Estimated by a model fitted to DFT

* cubic LuMg (110) on top of monoclinic Cu6Sn5 (001): estimated r²SCAN+rVV10 ideal work of separation (W_sep) 2.6 J/m²
* Pm-3m TbHg(100) on Fm-3m CsH(110): estimated r²SCAN+rVV10 (remark: this method failed a lab check: work of separation) ideal work of separation (W_sep) 0.9 J/m²
* hexagonal Pd2Si (0001) on top of tetragonal In (001): estimated r²SCAN+rVV10 ideal work of separation (W_sep) 2.2 J/m²
* cubic ZrO2 (110) on top of tetragonal LaOF (100): estimated r²SCAN+rVV10 ideal work of separation (W_sep) 1.4 J/m²
* Fm-3m NaCl(110) on P2/c InTaO4(010): estimated r²SCAN+rVV10 ideal work of separation (W_sep) 0.5 J/m²
* tetragonal CuAl2 (101) on top of cubic ZnAl2O4 (110): estimated r²SCAN+rVV10 (remark: this method failed a lab check: work of separation) ideal work of separation (W_sep) 1.5 J/m²
* cubic V (100) on top of hexagonal TaB2 (10-11): estimated r²SCAN+rVV10 ideal work of separation (W_sep) 4.4 J/m²
* Pm-3m BaZrO3(110) on Fd-3m C(110): estimated r²SCAN+rVV10 ideal work of separation (W_sep) 1.9 J/m²
* cubic HoMg (100) on top of rhombohedral Sb (0001): estimated r²SCAN+rVV10 ideal work of separation (W_sep) 1.9 J/m²
* R-3m HgIn(10-14) on Im-3m Ta(100): estimated r²SCAN+rVV10 ideal work of separation (W_sep) 2.7 J/m²
* Pm-3m SrHg(110) on P4/nmm NdOCl(001): estimated r²SCAN+rVV10 (remark: this method failed a lab check: work of separation) ideal work of separation (W_sep) 0.5 J/m²
* I4/mmm In(110) on Fd-3m PrMg2(111): estimated r²SCAN+rVV10 ideal work of separation (W_sep) 2 J/m²
* cubic HfMo2 (110) on top of orthorhombic Pd3B (001): estimated r²SCAN+rVV10 ideal work of separation (W_sep) 4.6 J/m²
* cubic LaNi2 (110) on top of cubic LaRh2 (110): estimated r²SCAN+rVV10 ideal work of separation (W_sep) 3.7 J/m²
* Pm-3m Ti3AlN(111) on P63/mmc V2AlC(0001): estimated r²SCAN+rVV10 ideal work of separation (W_sep) 5.4 J/m²
* TaN (11-20) (P-62m) on top of tetragonal SrGa4 (112): estimated r²SCAN+rVV10 ideal work of separation (W_sep) 1.6 J/m²
* Pnna BiNbO4(010) on Pnma BaBr2(001): estimated r²SCAN+rVV10 ideal work of separation (W_sep) 0.3 J/m²
* W (110) (Im-3m) on top of cubic Nb3Ge (100): estimated r²SCAN+rVV10 ideal work of separation (W_sep) 4.6 J/m²
* cubic ZrIr3 (110) on top of cubic SrTiO3 (100): estimated r²SCAN+rVV10 (remark: this method failed a lab check: work of separation) ideal work of separation (W_sep) 2.2 J/m²
* cubic HfW2 (100) on top of hexagonal LaCu2 (10-11): estimated r²SCAN+rVV10 ideal work of separation (W_sep) 3.3 J/m²
* hexagonal Ti2GaC (0001) on top of cubic CuAu3 (110): estimated r²SCAN+rVV10 ideal work of separation (W_sep) 4 J/m²
* rhombohedral PdCoO2 (01-12) on top of cubic YPt3 (100): estimated r²SCAN+rVV10 ideal work of separation (W_sep) 2.6 J/m²
* tetragonal Cu2CdSnS4 (001) on top of monoclinic Al2O3 (100): estimated r²SCAN+rVV10 ideal work of separation (W_sep) 0.4 J/m²
* hexagonal Tc (10-10) on top of cubic YRh2 (100): estimated r²SCAN+rVV10 ideal work of separation (W_sep) 3.8 J/m²
* trigonal TiSe2 (0001) on top of cubic Li (110): estimated r²SCAN+rVV10 ideal work of separation (W_sep) 1.9 J/m²
* hexagonal Pt2B (0001) on top of cubic CdSe (111)A: estimated r²SCAN+rVV10 (remark: this method failed a lab check: work of separation) ideal work of separation (W_sep) 1.3 J/m²
* hexagonal Mg (10-10) on top of cubic TaN (100): estimated r²SCAN+rVV10 ideal work of separation (W_sep) 1.5 J/m²
* cubic Ca (100) on top of tetragonal SrWO4 (101): estimated r²SCAN+rVV10 (remark: this method failed a lab check: work of separation) ideal work of separation (W_sep) 0.8 J/m²
* trigonal SiTe2 (0001) on top of cubic Li2O (111): estimated r²SCAN+rVV10 (remark: this method failed a lab check: work of separation) ideal work of separation (W_sep) 0.3 J/m²
* tetragonal TiSb2 (112) on top of hexagonal Ti3AlC2 (0001): estimated r²SCAN+rVV10 ideal work of separation (W_sep) 3.5 J/m²
* hexagonal Hf5Si3 (10-11) on top of rhombohedral KDyS2 (10-14): estimated r²SCAN+rVV10 (remark: this method failed a lab check: work of separation) ideal work of separation (W_sep) 1.5 J/m²
* cubic HoHg (100) on top of tetragonal YB4 (110): estimated r²SCAN+rVV10 ideal work of separation (W_sep) 3.6 J/m²